ML-r2SCAN+rVV10 predicts that Li (100) [Im-3m] on top of HfRu (111) [Pm-3m] has a contact potential difference Φ(film) − Φ(substrate) of -1.2 eV.
ML-r2SCAN+rVV10 gives Fd-3m LaMg2(111) on I4/mmm TiGa3(101) a contact potential difference Φ(film) − Φ(substrate) of -1.3 eV.
ML-r2SCAN+rVV10 gives TaRu (101) [P4/mmm] on top of PtSi (101) [Pnma] a contact potential difference Φ(film) − Φ(substrate) of -0.4 eV.
ML-r2SCAN+rVV10 predicts that Pm-3m ScAl3(100) on P63/mmc Ti3Al(0001) has a contact potential difference Φ(film) − Φ(substrate) of 0.1 eV.
ML-r2SCAN+rVV10 predicts that Pd16S7 (110) [I-43m] on top of Ni3S2 (10-11) [R32], coincidence cell 3 has a contact potential difference Φ(film) − Φ(substrate) of 0.2 eV.
ML-r2SCAN+rVV10 gives Rh (110) [Fm-3m] on top of Bi (0001) [R-3m] a contact potential difference Φ(film) − Φ(substrate) of 0.5 eV.
ML-r2SCAN+rVV10 gives Nb (110) [Im-3m] on top of TaN (100) [Fm-3m] a contact potential difference Φ(film) − Φ(substrate) of 1.6 eV.
ML-r2SCAN+rVV10 predicts that I4/mmm WSi2(001) on P6/mmm YSi2(11-20) has a contact potential difference Φ(film) − Φ(substrate) of 0.8 eV.
ML-r2SCAN+rVV10 gives Ir (110) [Fm-3m] on top of Gd2BiO2 (103) [I4/mmm] a contact potential difference Φ(film) − Φ(substrate) of 1.3 eV.
ML-r2SCAN+rVV10 gives Fm-3m Pt(110) on Fdd2 Y3Ge5(010) a contact potential difference Φ(film) − Φ(substrate) of 1.6 eV.
ML-r2SCAN+rVV10 predicts that Mo3Ge (110) [Pm-3n] on top of TiAl (101) [P4/mmm] has a contact potential difference Φ(film) − Φ(substrate) of -0.4 eV.
ML-r2SCAN+rVV10 predicts that Fm-3m ThGe(100) on Pm-3n Mo3Sn(100) has a contact potential difference Φ(film) − Φ(substrate) of -0.1 eV.